Machine-learning estimates for possibly hypothetical materials

* F$\bar{4}$3m GaSb (110) on a P3$_{1}$21 BiPO$_{4}$ (10$\bar{1}$0) substrate: ML-r²SCAN+rVV10 with HSE06 band edges E$_{c}$(GaSb) - E$_{c}$(BiPO$_{4}$) -0.87 eV
* F$\bar{4}$3m AlSb (110) on a R$\bar{3}$m KDyS$_{2}$ (10$\bar{1}$4) substrate: ML-r²SCAN+rVV10 with HSE06 band edges (remark: 4f levels left out) E$_{c}$(AlSb) - E$_{c}$(KDyS$_{2}$) 0.12 eV
* C2/m Lu$_{2}$Si$_{2}$O$_{7}$ (110) on a Cmc2$_{1}$ Si$_{2}$N$_{2}$O (100) substrate, lattice match 2: ML-r²SCAN+rVV10 with HSE06 band edges E$_{c}$(Lu$_{2}$Si$_{2}$O$_{7}$) - E$_{c}$(Si$_{2}$N$_{2}$O) -0.79 eV
* P2/c InNbO$_{4}$ (010) on a R$\bar{3}$m Sb$_{2}$Te$_{3}$ (0001) substrate: ML-r²SCAN+rVV10 with HSE06 band edges E$_{c}$(InNbO$_{4}$) - E$_{c}$(Sb$_{2}$Te$_{3}$) 1.92 eV
* I$\bar{4}$2d SiO$_{2}$ (110) on a P4/nmm TmOI (001) substrate, lattice match 2: ML-r²SCAN+rVV10 with HSE06 band edges (remark: 4f levels left out) E$_{c}$(SiO$_{2}$) - E$_{c}$(TmOI) 0.81 eV
* R$\bar{3}$m LaCuO$_{2}$ (01$\bar{1}$2) on a P6$_{3}$mc CuI (10$\bar{1}$0) substrate: ML-r²SCAN+rVV10 with HSE06 band edges E$_{c}$(LaCuO$_{2}$) - E$_{c}$(CuI) 0.22 eV
* Cm ScAl$_{3}$N$_{4}$ (010) [wurtzite (11-20)] on a Cc Cu$_{2}$SiS$_{3}$ (010) substrate: ML-r²SCAN+rVV10 with HSE06 band edges E$_{c}$(ScAl$_{3}$N$_{4}$) - E$_{c}$(Cu$_{2}$SiS$_{3}$) 0.76 eV
* Fm$\bar{3}$m KH (100) on an I4$_{1}$/amd TaBO$_{4}$ (110) substrate: ML-r²SCAN+rVV10 with HSE06 band edges E$_{c}$(KH) - E$_{c}$(TaBO$_{4}$) 3.16 eV
* Fm-3m CdO(100) on P42/mnm SnO2(100): ML-r²SCAN+rVV10 with HSE06 band edges E$_{c}$(CdO) - E$_{c}$(SnO$_{2}$) -0.72 eV
* Pnma Mg$_{2}$SiO$_{4}$ (101) on a Pcca BiGaO$_{3}$ (001) substrate: ML-r²SCAN+rVV10 with HSE06 band edges E$_{c}$(Mg$_{2}$SiO$_{4}$) - E$_{c}$(BiGaO$_{3}$) 3.06 eV
* I$\bar{4}$2m Zr$_{3}$GeO$_{8}$ (101) on a P3$_{2}$21 SiO$_{2}$ (10$\bar{1}$0) substrate: ML-r²SCAN+rVV10 with HSE06 band edges E$_{c}$(Zr$_{3}$GeO$_{8}$) - E$_{c}$(SiO$_{2}$) -1.44 eV
* P-3m1 MgI2(0001) on Pbam Ca2SnO4(101): ML-r²SCAN+rVV10 with HSE06 band edges E$_{c}$(MgI$_{2}$) - E$_{c}$(Ca$_{2}$SnO$_{4}$) -0.84 eV
* Fm$\bar{3}$m CaSe (100) on a P31c Ge$_{3}$N$_{4}$ (10$\bar{1}$0) substrate: ML-r²SCAN+rVV10 with HSE06 band edges E$_{c}$(CaSe) - E$_{c}$(Ge$_{3}$N$_{4}$) -0.26 eV
* Fm$\bar{3}$m SrF$_{2}$ (110) on a P$\bar{3}$m1 Hf$_{2}$N$_{2}$S (0001) substrate: ML-r²SCAN+rVV10 with HSE06 band edges E$_{c}$(SrF$_{2}$) - E$_{c}$(Hf$_{2}$N$_{2}$S) 2.44 eV
* Cmce BaSiN$_{2}$ (010) on a P$\bar{4}$m2 Ga$_{2}$AsP (100) [zincblende (110)] substrate, lattice match 3: ML-r²SCAN+rVV10 with HSE06 band edges E$_{c}$(BaSiN$_{2}$) - E$_{c}$(Ga$_{2}$AsP) 3.11 eV
* Pm$\bar{3}$m RbAu (110) on an I4/mmm Ca$_{4}$Bi$_{2}$O (001) substrate: ML-r²SCAN+rVV10 with HSE06 band edges E$_{c}$(RbAu) - E$_{c}$(Ca$_{4}$Bi$_{2}$O) -1.24 eV
* I4$_{1}$/amd TbVO$_{4}$ (100) on an I4/mmm Bi$_{2}$O$_{2}$Te (103) substrate: ML-r²SCAN+rVV10 with HSE06 band edges (remark: 4f levels left out) E$_{c}$(TbVO$_{4}$) - E$_{c}$(Bi$_{2}$O$_{2}$Te) 0.71 eV
* R$\bar{3}$c In$_{5}$Cl$_{9}$ (10$\bar{1}$1) on a F$\bar{4}$3m InAs (110) substrate: ML-r²SCAN+rVV10 with HSE06 band edges E$_{c}$(In$_{5}$Cl$_{9}$) - E$_{c}$(InAs) 1.23 eV
* I$\bar{4}$2d CdSiAs$_{2}$ (101) on a P6$_{3}$/mmc BaAgSb (10$\bar{1}$2) substrate, lattice match 2: ML-r²SCAN+rVV10 with HSE06 band edges E$_{c}$(CdSiAs$_{2}$) - E$_{c}$(BaAgSb) 0.17 eV
* P4/nmm LaOBr(001) on Fd-3m MgAl2O4(100), fit 2: ML-r²SCAN+rVV10 with HSE06 band edges E$_{c}$(LaOBr) - E$_{c}$(MgAl$_{2}$O$_{4}$) -0.90 eV
* I4/mmm OsAl$_{2}$ (110) on a Fm$\bar{3}$m BaF$_{2}$ (111) substrate: ML-r²SCAN+rVV10 with HSE06 band edges E$_{c}$(OsAl$_{2}$) - E$_{c}$(BaF$_{2}$) -1.63 eV
* Fm-3m BaF2(110) on I-42m Cu2CdSiTe4(110): ML-r²SCAN+rVV10 with HSE06 band edges E$_{c}$(BaF$_{2}$) - E$_{c}$(Cu$_{2}$CdSiTe$_{4}$) 3.18 eV
* P$\bar{6}$m2 GaSe (0001) on a Fm$\bar{3}$m PbS (100) substrate: ML-r²SCAN+rVV10 with HSE06 band edges E$_{c}$(GaSe) - E$_{c}$(PbS) 0.36 eV
* F$\bar{4}$3m TaRuSb (110) on an I$\bar{4}$2d CuGaS$_{2}$ (110) substrate: ML-r²SCAN+rVV10 with HSE06 band edges E$_{c}$(TaRuSb) - E$_{c}$(CuGaS$_{2}$) -0.44 eV
* P6$_{3}$mc PbI$_{2}$ (0001) [4H polytype] on a Pbcn MgNb$_{2}$O$_{6}$ (010) substrate: ML-r²SCAN+rVV10 with HSE06 band edges E$_{c}$(PbI$_{2}$) - E$_{c}$(MgNb$_{2}$O$_{6}$) -1.19 eV
* R$\bar{3}$m NiBr$_{2}$ (0001) on an I4/mmm Ca$_{2}$ZnN$_{2}$ (001) substrate: ML-r²SCAN+rVV10 with HSE06 band edges E$_{c}$(NiBr$_{2}$) - E$_{c}$(Ca$_{2}$ZnN$_{2}$) -0.39 eV
* I4/mcm SrS$_{2}$ (100) on a P6$_{3}$/mmc MoSe$_{2}$ (0001) substrate, lattice match 2: ML-r²SCAN+rVV10 with HSE06 band edges E$_{c}$(SrS$_{2}$) - E$_{c}$(MoSe$_{2}$) 1.53 eV
* Pmc21 AlInN2(100) [wurtzite (11-20)] on P63mc InN(10-10): ML-r²SCAN+rVV10 with HSE06 band edges E$_{c}$(AlInN$_{2}$) - E$_{c}$(InN) 1.59 eV
* Cm B$_{4}$C (010) on an I4/mmm Sr$_{4}$As$_{2}$O (001) substrate, lattice match 2: ML-r²SCAN+rVV10 with HSE06 band edges E$_{c}$(B$_{4}$C) - E$_{c}$(Sr$_{4}$As$_{2}$O) 1.38 eV
* P6$_{3}$mc CdSe (11$\bar{2}$0) on an I4/mmm Ba$_{2}$ZrO$_{4}$ (001) substrate: ML-r²SCAN+rVV10 with HSE06 band edges E$_{c}$(CdSe) - E$_{c}$(Ba$_{2}$ZrO$_{4}$) -2.15 eV
* I$\bar{4}$2d CdSnP$_{2}$ (110) on a P$\bar{3}$m1 Pd$_{3}$P$_{2}$S$_{8}$ (0001) substrate: ML-r²SCAN+rVV10 with HSE06 band edges E$_{c}$(CdSnP$_{2}$) - E$_{c}$(Pd$_{3}$P$_{2}$S$_{8}$) 0.13 eV
* Cmcm Sr$_{3}$Sn$_{2}$O$_{7}$ (100) on a P$\bar{3}$m1 MgAl$_{2}$C$_{2}$ (10$\bar{1}$1) substrate: ML-r²SCAN+rVV10 with HSE06 band edges E$_{c}$(Sr$_{3}$Sn$_{2}$O$_{7}$) - E$_{c}$(MgAl$_{2}$C$_{2}$) -1.89 eV